Estimates for ideal, clean interfaces

cubic Ir(100) grown on cubic HfB12(100) was studied in surrogate r2SCAN+rVV10, where its work of separation equals 6.13 J/m².